Properties predicted by machine learning for possibly hypothetical materials (not simulated directly):

Within ML-DFT-HSE06, Sc₈Ru₄Rh₂N₇O₁₃ (Pbcn, No. 60) is found to have a predicted band gap of 0.45 eV. Within ML-DFT-HSE06, LuCu₄Bi₃O₃ (lutetium copper bismuth oxide) (Pmma, No. 51) is found to have a predicted band gap of 0.00 eV. BaThAl₂Ga₅N₉ (Cmc2₁, No. 36) was studied in ML-DD-r²SCANH with spin-orbit coupling, where its predicted band gap equals 3.72 eV. CrTi₄Se₈ (chromium titanium selenide) (Immm, No. 71) was studied in ML-DFT-HSE06, where its predicted band gap equals 0.00 eV. NaSO₂(AsO₄) (Pna2₁, No. 33) was studied in ML-DFT-HSE06, where its predicted band gap equals 5.21 eV. InSbO₃ (P31m, No. 157) was studied in ML-DD-RSH-CAM with spin-orbit coupling, where its predicted band gap equals 4.42 eV. Zn₄PS₂Br (I4̄2m, No. 121) was studied in ML-DFT-HSE06, where its predicted band gap equals 2.85 eV. Within ML-DFT-HSE06, H₇C₇SeBrO₂F (C2/m, No. 12) is found to have a predicted band gap of 3.50 eV. Ca₂N (calcium subnitride) (Fd3̄m, No. 227) was studied in ML-DFT-HSE06, where its predicted band gap equals 0.00 eV. Within ML-DFT-HSE06, intermetallic FrPbSn (P1̄, No. 2) is found to have a predicted band gap of 0.31 eV. Cd₂InGaO₆ (cadmium indium gallium oxide) (R3, No. 146) was studied in ML-DFT-HSE06, where its predicted band gap equals 1.75 eV. Within ML-HSE06+D3, EuCdCl4 (Pnna) is found to have a predicted band gap of 2.61 eV. Within ML-GW (G₀W₀@r²SCAN), Cs3RbTlIn3S8 (P1) is found to have a predicted band gap of 3.57 eV. Within ML-DFT-HSE06, RaZn(SeO₄)₂ (R3̄, No. 148) is found to have a predicted band gap of 5.27 eV. Within ML-DFT-HSE06, Ag₂PtO₃ (silver platinum oxide) (C2/m, No. 12) is found to have a predicted band gap of 1.63 eV. Ba₃(BO₃)₂ (barium orthoborate) (Pnnm, No. 58) was studied in ML-DFT-HSE06, where its predicted band gap equals 5.21 eV.